Output of a DFT surrogate for possibly hypothetical materials (not calculations)

crystal  space group  case  method  remark  result
OZn  F-43m, no. 216  C-for-O substitution (CO)  ML-HSE06  further charges may be stable  (+1/0) CTL above the VBM 1.21 eV
Sn7Nb6O21  R-3  neutral Sn vacancy, Sn-rich  ML-r2SCAN  -  energy of formation 1.90 eV
AgNa3O2  Ibam, no. 72  Sb-for-O substitution (SbO)  ML-HSE06  further charges may be stable  (0/-1) CTL above the VBM 1.59 eV
lead tungstate (101) covered by bismuth(0001)  -  -  ML-r2SCAN+rVV10 with HSE06 band edges  -  barrier height ΦBn 2.06 eV
F12InK2Li  P-1, no. 2  -  ML-r2SCAN  -  effective hole mass 16.0 m0
Be31C16Cr  I-43m, no. 217  -  ML-r2SCAN  -  K0 206 GPa
La3MgRh8  R3m, no. 160  neutral La monovacancy (VLa), La-rich growth conditions  ML-r2SCAN  -  energy of formation 3.12 eV
monolayer WSi2N4 on ZrN(100)  -  -  ML-r2SCAN+rVV10 with HSE06 band edges  this method failed a lab check  barrier height ΦBn -0.05 eV
Cr5Se6  P-31c, no. 163  neutral Cr monovacancy (VCr), Cr-rich growth conditions  ML-r2SCAN  -  energy of formation 0.33 eV
barium zincate (01-12) [P3_121]/barium magnesium tungstate (110) [Fm-3m] heterojunction  -  -  ML-r2SCAN+rVV10 with HSE06 band edges  -  ΔEv (BaZnO2 relative to Ba2MgWO6) 0.72 eV
Nb2O9Sr3Y  P-3m1, no. 164  -  ML-r2SCAN  -  K0 157 GPa
F7La3Ti2  I4/mmm, no. 139  (001) surface plane  ML-r2SCAN  -  electron work function 2.23 eV
As2Ba2Sr  P-3m1, no. 164  -  ML-r2SCAN  -  estimated energy band gap 0.96 eV
non-crystalline 67.8WO3·11.1K2O·17.8SiO2·3.3SrO  -  -  ML-r2SCAN+rVV10  a learned potential made the glass  formation energy E_f -2.42 eV/atom
GaO8Si2V  C2/m, no. 12  -  ML-r2SCAN  -  modulus of rigidity (G) 91 GPa
Ca3O12ScTi4  Pm, no. 6  (001) surface plane  ML-r2SCAN+rVV10  -  surface energy γ 1.57 J m⁻²